ML-HSE06 predicts that hexagonal Ga₉Sn₅ in P6₃/m, no. 176 has an estimated Eg of 0.0 eV.
ML-HSE06 gives monoclinic Ca₂(SO₄)S in P2/c, no. 13 an estimated Eg of 4.0 eV.
ML-HSE06 gives tetragonal Sr₂Li₄SeO₈ in I4₁/a, no. 88 an estimated Eg of 4.3 eV.
ML-G0W0 from HSE06 with spin-orbit coupling predicts that triclinic Li₃Cu₃Au₂S₄ in P1̄, no. 2 has an estimated Eg of 2.1 eV.
ML-DD-RSH-CAM with spin-orbit coupling predicts that orthorhombic YAg₅Te₄ in Pnma, no. 62 has an estimated Eg of 1.0 eV.
ML-GW (G0W0 from r²SCAN) gives monoclinic ordered MgSe₀.₆S₀.₄ in C2/m, no. 12 an estimated Eg of 3.9 eV.
ML-HSE06 gives tetragonal SbZn₅HgIn₈Se₂₀ in I4̄, no. 82 an estimated Eg of 0.4 eV.
ML-HSE06 predicts that triclinic RbPoS₃ in P1̄, no. 2 has an estimated Eg of 1.7 eV.
ML-HSE06 predicts that Tl2Cu2GeTe4 in Fmm2 has an estimated Eg of 0.5 eV.
ML-HSE06+D3 gives KAgInGaSe4 in I-4 an estimated Eg of 1.8 eV.
ML-HSE06 gives Na3Mg8AuSc4O16 in P-3m1 an estimated Eg of 3.7 eV.
ML-GW (G0W0 from r²SCAN) predicts that Ag3AsO4 in P-43n has an estimated Eg of 1.4 eV.
ML-HSE06 gives Cs2TlInF6 in Fm-3m an estimated Eg of 5.4 eV.
ML-HSEsol predicts that monoclinic Ba₇Ga₁₆PoTe₁₆S₁₆ in P2, no. 3 has an estimated Eg of 1.9 eV.
ML-HSE06 predicts that trigonal InSbGe₂Te₆ in P312, no. 149 has an estimated Eg of 0.7 eV.
ML-HSE06 predicts that orthorhombic Li₂MnTe₃ in Fmm2, no. 42 has an estimated Eg of 0.0 eV.
ML-HSE06 predicts that Hg2(CN2)F2 in P-3m1 has an estimated Eg of 2.7 eV.
ML-HSE06 gives Ba2YBO5 in P21/c an estimated Eg of 5.3 eV.
ML-DD-RSH-CAM with spin-orbit coupling predicts that monoclinic hafnium tritelluride (HfTe₃) in P2₁/m, no. 11 has an estimated Eg of 0.4 eV.
ML-HSE06 predicts that orthorhombic Y₂FeRuC₂ in Pmmm, no. 47 has an estimated Eg of 0.0 eV.
ML-HSE06 gives monoclinic Cs₂Ge₃I₄Br₄ in C2/c, no. 15 an estimated Eg of 2.2 eV.
ML-HSE06 gives monoclinic Tl₂IrF₇ in P2₁/c, no. 14 an estimated Eg of 2.0 eV.
ML-HSE06 predicts that Na5AuO5 in C2/m has an estimated Eg of 2.9 eV.
ML-HSE06 gives triclinic C₇H₈Zr₂N in P1̄, no. 2 an estimated Eg of 1.9 eV.
ML-G0W0 with spin-orbit coupling gives monoclinic lanthanum orthovanadate (LaVO₄) in C2/c, no. 15 an estimated Eg of 5.3 eV.
ML-HSE06 gives trigonal CRe₃P₆ in P3₁, no. 144 an estimated Eg of 0.2 eV.
ML-HSE06 gives hexagonal Sr₄YPt₄Sc₁₁ in P6̄, no. 174 an estimated Eg of 0.0 eV.
ML-HSE06+D3 predicts that BeGa4P4Se in Pmn21 has an estimated Eg of 2.2 eV.
ML-HSE06 predicts that cubic Mg₇SbSe₈ in Fm3̄m, no. 225 has an estimated Eg of 0.0 eV.
ML-HSE06 predicts that orthorhombic Bi₂Te₂S in Fddd, no. 70 has an estimated Eg of 0.6 eV.
ML-HSE06 predicts that triclinic Ag₂AuBr₆ in P1̄, no. 2 has an estimated Eg of 0.6 eV.
ML-HSE06 predicts that monoclinic Sb₅VO₁₅ in Cc, no. 9 has an estimated Eg of 2.9 eV.